Estimates for ideal, clean interfaces

Q: What does ML-predicted r2SCAN+rVV10 give for Cu₂SiS₃ (010) (Cc) covered by CuAu (001) (P4/mmm) (remark: this method failed a lab check: work of separation)?
A: The work of separation is 1.85 J/m².